Estimates, from a fitted model

# ML-estimated Debye temperature [K]; ML-estimated polycrystalline bulk modulus [GPa]
Ca4Y2GeSb2O6, 363 78
RhZr0.6Hf0.4InC, 316 160
cubic Nb0.96Zr0.04 (No. 229), 269 170
monoclinic H2K2Mn3O10Ti2 (No. 12), 447 80
Ta0.99Ti0.01, 252 200
Au2La2Sn, 193 73
YMnSb, 268 65
As10Ca4In3, 253 51
Rb4Hg0.8Zn0.2Se4HO0.5, 139 18
Fe5Ho3S12, 304 67
Sn0.4Sb1.6Pt, 253 130
Ni5P2, 389 200
cubic Ir0.03Rh1.05Ge (No. 198), 351 160
Tl0.75Cs0.25I, 95.3 13
B2Co3W, 552 310
ErCuSb2, 210 75
Eu0.08La0.92ScO3, 519 170
LuTe2Pd5, 192 110
CaTiO2, 646 150
Hf0.7Ru0.3, 236 150
CoMoTi, 396 200
Pd0.35Pt0.65, 257 260
ErGe6Pt6, 234 170
Hf2Al4C5, 613 190
cubic KS2 (dipotassium tetrasulfide) (No. 205), 212 16
RuS8Te2, 205 21
BaIn0.6Ir3.4S8, 264 90
Ge4Ti4Y3, 370 90
ErTiSb, 246 80
As3RhSi3, 424 110
hexagonal Ga2Ge (No. 194), 270 63
monoclinic GePtTe (No. 14), 304 150